Learned estimates of DFT results for real and hypothetical materials (not first-principles results):

With ML-r2SCAN with HSE06 band edges, we obtain for the Ge(111)/Mo5Si3 interface (remark: this method failed a lab check) a Schottky barrier height for electrons of 0.64 eV.

With ML-r2SCAN with HSE06 band edges, we obtain for the CdZnTe2(001)/NbSn2 interface (remark: this method failed a lab check) a Schottky barrier height for electrons of 0.79 eV.

With ML-r2SCAN with HSE06 band edges, we obtain for the ZnS(001)/Hf5Si3 interface (remark: this method failed a lab check) a Schottky barrier height for electrons of 0.98 eV.

With ML-r2SCAN with HSE06 band edges, we obtain for the Cd2SeTe(110)/Fe3Si interface (remark: this method failed a lab check) a Schottky barrier height for electrons of -0.20 eV.

With ML-r2SCAN with HSE06 band edges, we obtain for LaC2 on BeTe(001) (remark: this method failed a lab check) a Schottky barrier height for electrons of 1.18 eV.

With ML-r2SCAN with HSE06 band edges, we obtain for the Si(111)/HfPd3 interface (remark: this method failed a lab check) a Schottky barrier height for electrons of 0.61 eV.

Calculations on the diamond(111)/TiNi2Ga interface with ML-r2SCAN with HSE06 band edges (remark: this method failed a lab check) yield a Schottky barrier height for electrons of 4.07 eV.

With ML-r2SCAN with HSE06 band edges, we obtain for the AlGaAs2(110)/HfPt3 interface (remark: this method failed a lab check) a Schottky barrier height for electrons of 0.87 eV.

Calculations on the Si(100)/Au2Pb interface, with Ca segregated at the interface with ML-r2SCAN with HSE06 band edges (remark: this method failed a lab check) yield a Schottky barrier height for electrons of 0.45 eV.

Calculations on the 3C-SiC(100)/HfGe interface with ML-r2SCAN with HSE06 band edges (remark: this method failed a lab check) yield a Schottky barrier height for electrons of 0.35 eV.

With ML-r2SCAN with HSE06 band edges, we obtain for TaIr on AlN(10-10) (remark: this method failed a lab check) a Schottky barrier height for electrons of 2.78 eV.

With ML-r2SCAN with HSE06 band edges, we obtain for the GaP(110)/Hf2Si interface (remark: this method failed a lab check) a Schottky barrier height for electrons of 1.06 eV.